# Estimates from a network trained on simulations

- Cd₅SnTeS₆ (P312): ML-HSE06 with spin-orbit coupling where it matters, averaged at 300 K, over all directions avg. mh* at the HSE06 level 0.91 m_e
- Ba₄BiAsO (I4mm), (110)-oriented surface, from the bulk band edges: ML-DFT-r2SCAN IP 2.16 eV